Machine-learning estimates, not calculations

{"compound": "cubic ScAl3(100) on monoclinic CuNbO3(110)", "method": "surrogate r²SCAN+rVV10", "remark": "this method failed a lab check: work of separation", "W_sep [J/m2]": 1.94}
{"compound": "cementite-type Cr3C(011) on cubic Cu3NbS4(100)", "method": "surrogate r²SCAN+rVV10", "remark": "this method failed a lab check: work of separation", "W_sep [J/m2]": 2.56}
{"compound": "CsCl-type ThTe(110) on trigonal Sb2Te(0001)", "method": "surrogate r²SCAN+rVV10", "W_sep [J/m2]": 1.21}
{"compound": "tetragonal CuAl2(211) on cubic GeTe(100)", "method": "surrogate r²SCAN+rVV10", "remark": "this method failed a lab check: work of separation", "W_sep [J/m2]": 1.12}
{"compound": "P63/mmc Tc(10-11) on P-421m BaS3(101)", "method": "surrogate r²SCAN+rVV10", "remark": "this method failed a lab check: work of separation", "W_sep [J/m2]": 3.17}
{"compound": "cubic TbHg(100) on cubic HfC(100)", "method": "surrogate r²SCAN+rVV10", "W_sep [J/m2]": 2.4}
{"compound": "P-3m1 Nd2O2Se(0001) on P4/nmm NdOCl(001)", "method": "surrogate r²SCAN+rVV10", "W_sep [J/m2]": 0.61}
{"compound": "tetragonal InGaSb2(001) [zincblende (100)] on orthorhombic In4Te3(010)", "method": "surrogate r²SCAN+rVV10", "W_sep [J/m2]": 0.54}
{"compound": "tetragonal Co2B(101) on trigonal Se(10-10)", "method": "surrogate r²SCAN+rVV10", "remark": "this method failed a lab check: work of separation", "W_sep [J/m2]": 2.46}
{"compound": "fcc Cu(100) on trigonal CaSb2O6(11-20)", "method": "surrogate r²SCAN+rVV10", "remark": "this method failed a lab check: work of separation", "W_sep [J/m2]": 1.82}
{"compound": "Cu(111) on top of BaO(001)", "method": "surrogate r²SCAN+rVV10", "remark": "this method failed a lab check: a work of adhesion's change between two substrates", "W_sep [J/m2]": 0.85}
{"compound": "cubic LaMg(100) on cubic GaAs(110)", "method": "surrogate r²SCAN+rVV10", "remark": "this method failed a lab check: work of separation", "W_sep [J/m2]": 2.04}
{"compound": "P4/mmm PdHg(101) on P-62m TaN(10-10)", "method": "surrogate r²SCAN+rVV10", "W_sep [J/m2]": 2.92}
{"compound": "hexagonal TaB2(10-12) on rock-salt LiF(100)", "method": "surrogate r²SCAN+rVV10", "remark": "this method failed a lab check: work of separation", "W_sep [J/m2]": 0.93}
{"compound": "La(001) on B-ended Ta2B(001) (CuAl2 structure)", "method": "surrogate r²SCAN+rVV10", "remark": "this method has passed no lab check, and failed one on pairs that react", "W_sep [J/m2]": 2.79}
{"compound": "Fd-3m ZrW2(100) on Cmcm ZrSi2(001)", "method": "surrogate r²SCAN+rVV10", "W_sep [J/m2]": 4.09}
{"compound": "monoclinic Zn2V2O7(110) on trigonal Sm2O2S(0001)", "method": "surrogate r²SCAN+rVV10", "W_sep [J/m2]": 1.24}
{"compound": "Fm-3m Au(111) on Ibam V6Si5(011)", "method": "surrogate r²SCAN+rVV10", "W_sep [J/m2]": 2.78}
{"compound": "antifluorite K2Te(110) on trigonal Nd2O2Se(01-11)", "method": "surrogate r²SCAN+rVV10", "W_sep [J/m2]": 0.43}
{"compound": "Cmcm Nb2B3(010) on Pm-3m MgPd(100)", "method": "surrogate r²SCAN+rVV10", "W_sep [J/m2]": 4.57}
{"compound": "Pmmn RuB2(001) on P-3m1 CaCd2Sb2(01-11)", "method": "surrogate r²SCAN+rVV10", "remark": "this method failed a lab check: work of separation", "W_sep [J/m2]": 2.09}
{"compound": "P4/mmm Ba2Nb5O9(001) on Fm-3m Li2Se(110)", "method": "surrogate r²SCAN+rVV10", "remark": "this method failed a lab check: work of separation", "W_sep [J/m2]": 0.76}
{"compound": "hexagonal perovskite Ba5Ta4O15(0001) on orthorhombic LaGaO3(110)", "method": "surrogate r²SCAN+rVV10", "W_sep [J/m2]": 1.11}
{"compound": "cubic ScB12(110) on perovskite Ti3AlC(100)", "method": "surrogate r²SCAN+rVV10", "W_sep [J/m2]": 4.69}